Estimates, from a fitted model

Table. ML-estimated electron work function [eV].
Hg2TeCl6: 5.40
GaBi1.25Sn0.75Te4: 4.93
PrLi₈O₆ (R3̄): 3.96
CoAlS₃: 5.52
Y₀.₄₅Zr₀.₅₅O₁.₈₉₃ (Fm3̄m): 4.52
ErNi₁.₃₃₆Si₀.₃₃₄: 3.32
Cs₃P: 1.65
Y2HgGe2: 3.87
Bi₀.₇Sb₀.₃: 4.39
La₀.₀₇Sr₀.₉₃B₆: 3.00
Mn₀.₉₆V₀.₀₄: 4.15
In₀.₉₆Sb₁.₀₄Te₁.₃Se₁.₇: 5.15
Tl₃Tb₃Eu: 3.25
La₁.₆₇Sr₁.₃₃Mn₂O₇: 3.86
Rh2.96In0.04Te4: 4.91
InPd3: 4.72
Rb0.5Cs0.5: 1.90
Ti₀.₉₂Nb₀.₀₈Si₂: 4.44
La₀.₁Zn₀.₉V₆: 4.22
Ca₂O: 2.89
La₀.₆₁Sr₀.₃₉Zn₆: 3.87
NiKAs: 1.63
Ta₃Ge: 4.17
Ir₁₁Sm: 4.77